{"compound": "Na2BiScSe4", "space_group": "P21/c", "method": "ML-DFT (r2SCAN)", "ε(0)": 31.9}
{"compound": "Sc2Th3N6", "space_group": "R-3c", "method": "ML-DFT (r2SCAN)", "ε(0)": 51.8}
{"compound": "Ag2Mn2Fe(PO4)3", "space_group": "C2", "method": "ML-r2SCAN+U and HSE06", "ε(0)": 12.0}
{"compound": "NaBi2SbO6", "space_group": "Pa-3", "method": "ML-r2SCAN+U and HSE06", "ε(0)": 24.2}
{"compound": "Pb2ZnMoO6", "space_group": "R3", "method": "ML-r2SCAN+U and HSE06", "ε(0)": 49.8}
{"compound": "Ba2CrFeS5", "space_group": "Pnma", "method": "ML-r2SCAN+rVV10 and HSE06", "ε(0)": 12.2}
{"compound": "Tl2MnGeTe4", "space_group": "Fddd", "method": "ML-r2SCAN+rVV10 and PBEsol+U", "ε(0)": 29.4}
{"compound": "KErO2", "space_group": "R-3m", "method": "ML-DFT (r2SCAN)", "ε(0)": 13.2}
{"compound": "BaW(CO3)2", "space_group": "P-1", "method": "ML-r2SCAN+U and HSE06", "ε(0)": 9.7}
{"compound": "Bi3InTe6", "space_group": "Cmc21", "method": "ML-DFT (r2SCAN)", "ε(0)": 66}
{"compound": "RbCuCdS2", "space_group": "Cmme", "method": "ML-r2SCAN and r2SCAN+rVV10", "ε(0)": 9.0}
{"compound": "half-Heusler GdNiSb", "method": "ML-r2SCAN and HSE06", "ε(0)": 19.5}
{"compound": "Cs3SI", "space_group": "P63/mmc", "method": "ML-r2SCAN and r2SCAN+rVV10", "ε(0)": 7.2}
{"compound": "AgPdSbS3", "space_group": "P212121", "method": "ML-r2SCANh", "ε(0)": 15.7}
{"compound": "Ni5VO6", "space_group": "Aea2", "method": "ML-r2SCAN+U and HSE06", "ε(0)": 12.7}
{"compound": "In2HgGe6Te9Se4", "space_group": "P21/m", "method": "ML-r2SCANh", "ε(0)": 24.0}